Calculated results with some random noise added

compound & space group & case & theory & remark & result \\
\hline
diamond-cubic Ge & Fd-3m & S on Ge's site next to a vacancy of Ge & approximate HSE06 & - & complex binding energy (E$_{F}$ at the CBM, positive if bound) 1.77 eV \\
c-Si & - & B$_\text{Si}$–C$_\text{i}$ center & approximate HSE06 & - & complex binding energy (neutral defects, positive if bound) 1.76 eV \\
baddeleyite-type HfO$_{2}$ & - & C$_\text{O}$–In$_\text{Hf}$ center & approximate HSE06 & the host may rearrange around C_O–In_Hf(+2) & E(+3/+2) - E$_{VBM}$ 3.25 eV \\
4H-SiC & P63mc & F on C's site next to a vacancy of C & approximate HSE06 & - & complex binding energy ((F$_\text{C}$-Va$_\text{C}$)$^{×}$ formed from F$_\text{C}^{•}$ + Va$_\text{C}$′, positive if bound) 2.57 eV \\
ZB GaAs & - & C$_\text{As}$–N$_\text{As}$ center & approximate HSE06 & - & complex binding energy ((C$_\text{As}$-N$_\text{As}$)′ formed from C$_\text{As}$′ + N$_\text{As}^{×}$, positive if bound) -0.72 eV \\
monoclinic ZrO$_{2}$ & - & Al$_\text{Zr}$–Cl$_\text{O}$ center & approximate HSE06 & - & complex binding energy (neutral defects, positive if bound) 5.35 eV \\
monoclinic Ga$_{2}$O$_{3}$ & - & Ge$_\text{Ga}$–Va$_\text{O}$ center & approximate HSE06 & - & complex binding energy (neutral defects, positive if bound) 0.17 eV \\
InGaZnO4 & P2/m & Hf on In's site next to interstitial F, an ordered alloy & approximate HSE06 & the host may rearrange around Hf_In–F_i(+1); Hf_In–F_i can rearrange into a lower defect; F_i can rearrange into a lower defect & complex binding energy ((Hf$_\text{In}$-F$_\text{i}$)$^{•}$ formed from Hf$_\text{In}^{•}$ + F$_\text{i}^{×}$, positive if bound) 0.21 eV \\